Estimates only: a machine-learned model predicted what each named method would give, and no value below is a calculation or measurement. Some random noise has been added.

The entry for Al (111) on VB (101) (CrB structure) with an amount of C equivalent to 0.70 ML trapped beneath the film (remark: this method has passed no lab check, and failed one on pairs that react) records the surrogate r2SCAN+rVV10 work of separation as 3.1 J/m².
Estimated relaxed work of separation (impurity left on the energetically preferred surface) for Sc (0001) bonded to TaN-terminated Ta$_2$N (11$\bar{2}$1) (ε-Fe2N structure) with a sheet density of 9.8e14 Cl atoms per cm² in between (remark: this method has passed no lab check, and failed one on pairs that react) (surrogate r2SCAN+rVV10): 0.70 J/m².
At the surrogate r2SCAN+rVV10 level, the work of separation for a layer of CuPd (110) on a substrate of WO$_3$ (010) (monoclinic tungsten trioxide structure) with an amount of H equivalent to 0.39 ML sandwiched between them (remark: this method failed a lab check: a work of adhesion's change between two substrates) is about 0.7 J/m².
Within surrogate r2SCAN+rVV10, the work of separation after relaxation for Rh (111) on CoSi (001) (FeSi structure) with 13.6 atoms/nm² of O between them (remark: this method has passed no lab check, and failed one on pairs that react) comes to about 1.5 J/m².
The surrogate r2SCAN+rVV10 data give the interfacial work of separation (both surfaces relaxed, impurity retained by the one that binds it more strongly) for a layer of Os (0001) on a substrate of Al$_2$O$_3$ (0001) (corundum structure) with B impurities at 2.6e14 cm⁻² sandwiched between them (remark: this method failed a lab check: a work of adhesion's change between two substrates) as 1.8 J/m².
For Sr (001) deposited over a sheet density of 1.2e15 N atoms per cm² on Ti-terminated TiB$_2$ (0001) (aluminium diboride structure) (remark: this method has passed no lab check, and failed one on pairs that react), the relaxed work of separation at the surrogate r2SCAN+rVV10 level of theory is 2.6 J/m².
Evaluating the interfacial work of separation (both surfaces relaxed, impurity retained by the one that binds it more strongly) for the CoAl (110)/TiSi$_2$ (001) (C54 structure) boundary decorated with a sheet density of 3.8e14 C atoms per cm² (remark: this method has passed no lab check, and failed one on pairs that react) with surrogate r2SCAN+rVV10 gives 3.2 J/m².
Question: For Sb (0001) in contact with S-terminated Ti$_2$SC (0001) (211 MAX structure) across an interface containing 7.5 atoms of Mg per square nanometre (remark: not checked against measurements), what is the work of separation (relaxed, with the impurity staying on whichever surface gives the lower energy) in surrogate r²SCAN? Answer: about 1.06 J/m².
Using surrogate r2SCAN+rVV10, we find that the work of separation (relaxed separated slabs minus the joined interface, per unit area, with the impurity on its preferred side) for a layer of Al$_3$Sc (111) on a substrate of CaF$_2$ (111) (fluorite structure) with 9.0 atoms/nm² of B sandwiched between them (remark: this method failed a lab check: a work of adhesion's change between two substrates) is 0.5 J/m².
Next is the Zn (0001)/C-terminated WC (0001) (tungsten carbide structure) junction incorporating an amount of N equivalent to 0.56 ML (remark: not checked against measurements), where surrogate r²SCAN puts the work of separation after relaxation at about 1.3 J/m².
Question: For Pd (111)/HfO$_2$ (111) (baddeleyite structure) with 3.1 atoms/nm² of Cr between film and substrate (remark: this method failed a lab check: a work of adhesion's change between two substrates), what is the film-substrate work of separation (including relaxation, with the impurity remaining on the surface where it is more stable) in surrogate r2SCAN+rVV10? Answer: about 1.35 J/m².
Using surrogate r2SCAN+rVV10, we find that the work of adhesion (energy per area to part the interface into relaxed surfaces, leaving the impurity where the energy is lower) for NaCl (001) (rock salt structure) covered first with Cl at 2.00 monolayer coverage and then with Sb (0001) (remark: this method failed a lab check: a work of adhesion's change between two substrates) is 0.3 J/m².
The entry for Mo$_2$C (111) (ζ-Fe2N structure) coated with Pb (001), with 0.58 ML of Cr at the boundary (remark: this method has passed no lab check, and failed one on pairs that react) records the surrogate r2SCAN+rVV10 work of separation (relaxed, with the impurity staying on whichever surface gives the lower energy) as about 2.4 J/m².
